# Output of a DFT surrogate for possibly hypothetical materials

We ran ML-r2SCAN with HSE06 band edges on the point defect Si_Se in trigonal TlPt2Se3 (P-3m1, No. 164) (remark: further charges may be stable) and found that its transition level above valence band (+1/0) is 0.20 eV.

When the point defect Lu_Ba in trigonal BaCu2GeSe4 (P3_121, No. 152) is calculated with ML-r2SCAN+rVV10 with HSE06 band edges (remark: further charges may be stable), the transition level above valence band (+1/0) is 1.49 eV.

We ran ML-r2SCAN+rVV10 with HSE06 band edges on the point defect F_S in monoclinic zirconium trisulphide (P2_1/m, No. 11) (remark: further charges may be stable) and found that its transition level above valence band (+1/0) is 1.88 eV.

We ran ML-DD-RSH-CAM on the point defect V_O in triclinic Bi4Pb3O12 (P-1, No. 2) (remark: further charges may be stable) and found that its transition level above valence band (+1/0) is 2.07 eV.

When the point defect Ge_i in tetragonal Ti2GeO6 (I4/m, No. 87) is calculated with ML-DFT-HSE06 (remark: further charges may be stable), the transition level above valence band (+1/0) is 3.88 eV.

We ran ML-DD-RSH-CAM on the point defect H_i in orthorhombic RbLiBr2 (Cmcm, No. 63) (remark: further charges may be stable) and found that its transition level above valence band (+1/0) is 4.49 eV.

We ran ML-DFT-HSE06 on the point defect Ti_Nb in monoclinic strontium pyroniobate (C2/m, No. 12) (remark: further charges may be stable) and found that its transition level above valence band (+1/0) is 1.09 eV.

We ran ML-DD-RSH-CAM on As vacancy in Ba2CaLu2As4 (C2/m) (remark: further charges may be stable) and found that its transition level above valence band (+1/0) is 0.94 eV.

When Na on Ca's site in Ca2Sb2O7 (Imma) is calculated with ML-r2SCAN with HSE06 band edges (remark: further charges may be stable), the transition level above valence band (+1/0) is 0.47 eV.

When the point defect Pb_Lu in orthorhombic Lu2PbO5 (Cmcm, No. 63) is calculated with ML-r2SCAN with HSE06 band edges (remark: further charges may be stable), the transition level above valence band (+1/0) is 1.99 eV.

When interstitial H in Cu2ZnGeTe2S2 (C2) is calculated with ML-r2SCAN with HSE06 band edges (remark: further charges may be stable), the transition level above valence band (+1/0) is 0.76 eV.

We ran ML-DFT-HSE06 on the point defect Sb_i in trigonal Ba2Mg7Sb4As2 (P-3m1, No. 164) (remark: further charges may be stable) and found that its transition level above valence band (+1/0) is 0.73 eV.

We ran ML-DFT-HSE06 on the point defect Fe_Zn in hexagonal zinc monosulfide (P6_3mc, No. 186) (remark: further charges may be stable) and found that its transition level above valence band (+1/0) is 0.73 eV.

When vanadium on the Sc site in monoclinic BaSc2Si3O10 (P2_1/m, No. 11) is calculated with ML-r2SCAN with HSE06 band edges (remark: further charges may be stable), the transition level above valence band (+1/0) is 2.46 eV.

When the point defect O_i in rhombohedral Li7TaO6 (R3, No. 146) is calculated with ML-r2SCAN with HSE06 band edges (remark: further charges may be stable), the transition level above valence band (+1/0) is 1.06 eV.

We ran ML-r2SCAN+rVV10 with HSE06 band edges on the point defect I_i in orthorhombic CaBeI4 (Pnma, No. 62) (remark: further charges may be stable) and found that its transition level above valence band (+1/0) is 1.43 eV.

When the point defect Au_Ba in orthorhombic Ba4AgAuO6 (Cmcm, No. 63) is calculated with ML-r2SCAN with HSE06 band edges (remark: further charges may be stable), the transition level above valence band (+1/0) is 0.41 eV.

When V on Co's site in Fr3CoH6 (Fm-3m) is calculated with ML-r2SCAN with HSE06 band edges (remark: further charges may be stable), the transition level above valence band (+1/0) is 2.73 eV.

We ran ML-DD-RSH-CAM on the point defect Cu_Ga in orthorhombic Zn2GaO2N (Cmc2_1, No. 36) (remark: further charges may be stable) and found that its transition level above valence band (+1/0) is 0.64 eV.

When the point defect Cl_O in triclinic Ga3AlO6 (P-1, No. 2) is calculated with ML-r2SCAN with HSE06 band edges (remark: further charges may be stable), the transition level above valence band (+1/0) is 4.60 eV.

We ran ML-r2SCAN+rVV10 with HSE06 band edges on the point defect F_S in orthorhombic barium trisulfide (Aea2, No. 41) (remark: further charges may be stable) and found that its transition level above valence band (+1/0) is 0.12 eV.

When Si on Al's site in K14Al14SnTe21Se8 (P3) is calculated with ML-DD-RSH-CAM (remark: further charges may be stable), the transition level above valence band (+1/0) is 2.01 eV.

When the point defect Cr_Al in Rh2O3(II)-type aluminum(III) oxide is calculated with ML-r2SCAN with HSE06 band edges (remark: further charges may be stable), the transition level above valence band (+1/0) is 1.89 eV.

We ran ML-r2SCAN with HSE06 band edges on the point defect H_i in orthorhombic strontium metagermanate (Pnma, No. 62) (remark: further charges may be stable) and found that its transition level above valence band (+1/0) is 3.30 eV.

When the point defect H_i in orthorhombic BaYCuTe3 (Cmcm, No. 63) is calculated with ML-r2SCAN+rVV10 with HSE06 band edges (remark: further charges may be stable), the transition level above valence band (+1/0) is 0.59 eV.

When the point defect Tb_Sr in cubic strontium monoxide (Fm-3m, No. 225) is calculated with ML-r2SCAN with HSE06 band edges (remark: further charges may be stable; 4f levels left out), the transition level above valence band (+1/0) is 4.82 eV.

When the point defect H_i in triclinic Al6As4O15 (P-1, No. 2) is calculated with ML-r2SCAN with HSE06 band edges (remark: further charges may be stable), the transition level above valence band (+1/0) is 3.01 eV.

When the point defect Ca_Al in monoclinic calcium pentafluoroaluminate (C2/c, No. 15) is calculated with ML-DD-RSH-CAM (remark: further charges may be stable), the transition level above valence band (+1/0) is 2.23 eV.

When Fe on Cd's site in CdTe (F-43m) is calculated with ML-DFT-HSE06 (remark: further charges may be stable), the transition level above valence band (+1/0) is 0.11 eV.

When O on N's site in Mg3MoN4 (Pmn21) is calculated with ML-DFT-HSE06 (remark: further charges may be stable), the transition level above valence band (+1/0) is 3.34 eV.

We ran ML-DFT-HSE06 on the point defect P_Se in monoclinic Mg3TeSe2 (Cc, No. 9) (remark: further charges may be stable) and found that its transition level above valence band (+1/0) is 0.53 eV.

When the point defect Li_i in monoclinic Rb2NiIO6 (C2/m, No. 12) is calculated with ML-r2SCAN with HSE06 band edges (remark: further charges may be stable), the transition level above valence band (+1/0) is 2.12 eV.